{"compound": "AlxGa1−xAs (x = 0.6875)/Ge interface, coherently strained to (001)-oriented Si0.5Ge0.5", "method": "ML-HSE06 + spin-orbit coupling", "remark": "this method failed a lab check", "electron barrier from the first layer into the second [eV]": 0.00}
{"compound": "amorphous 66.7SiO2–19.3Al2O3–14Na2O (mol%)", "method": "ML-r2SCAN with HSE06's shift", "remark": "a learned potential made the glass; this method failed a lab check", "estimated Tauc gap [eV]": 6.24}
{"compound": "BaMg2Ti2O7", "space_group": "P-3m1", "method": "ML-r²SCAN", "electron effective mass [electron masses]": 2.69}
{"compound": "In (indium)", "space_group": "I41/amd, tetragonal", "system": "chromium dissolved at low concentration", "method": "ML-r²SCAN", "heat of solution from its element [eV]": 0.87}
{"compound": "Mo2TiAl", "space_group": "Fm-3m", "system": "Al and Ti on each other's sites, charge: 0", "method": "ML-r²SCAN", "energy to exchange two nearby atoms [eV]": -0.14}
{"compound": "Ac2 Br1 I1 O2", "space_group": "P4mm, tetragonal", "method": "ML-HSE06", "estimated band gap [eV]": 4.94}
{"compound": "H1 N1 O1 Pd1", "space_group": "C2/m, monoclinic", "method": "ML-r2SCAN+rVV10, quasi-harmonic to first order", "mean linear thermal expansion at 300 K by r2SCAN [10⁻⁶/K]": 10.6}
{"compound": "amorphous Ag9S91", "method": "ML-r2SCAN+rVV10", "remark": "a learned potential made the glass", "Young's modulus [GPa]": 15.4}